Wherever a method is named below, the value is a machine-learned estimate of what it would give, not a calculation or measurement. Some random noise has been added.

At the estimated r2SCAN+rVV10 level, the separation energy per unit area (after relaxation, impurity kept on the side that minimizes the energy) for La(001) on B-terminated TiB2(0001) with a sheet density of 5.3e14 Ti atoms per cm² between them (remark: this method has passed no lab check, and failed one on pairs that react) is 4.27 J m⁻².
For the (Ta_Si + N_Ge) complex in zinc-blende Si₀.₅Ge₀.₅ (ordered alloy), estimated HSE06 hybrid DFT gives the binding energy (positive if they attract) (between neutral defects) as about 2.8 eV.
When the Mo_i defect at the Mg (hcp)/SiGe(110) interface (remark: an idealized interface) is treated with estimated r2SCAN meta-GGA, the segregation energy (energy change on moving the dopant from inside the semiconductor to its most stable interface site) is about -1.40 eV.
The estimated HSE06 hybrid DFT total binding energy (energy released on assembling the neutral cluster from isolated neutral defects) for a vacancy whose nearest neighbours include two Mg in α-Ge is 2.89 eV.
The estimated r2SCAN meta-GGA number for the interfacial segregation energy (energy at the preferred interface site, taking the semiconductor interior as zero) of Zn at an interstitial site at the Si(110) face beneath a layer of LaGe (remark: an idealized interface) is -2.9 eV.
Estimated HSE06 hybrid DFT | an O interstitial next to an In-on-Zr substitution in monoclinic zirconium dioxide | binding energy of the complex for neutral defects (> 0 is attractive) | about 0.6 eV
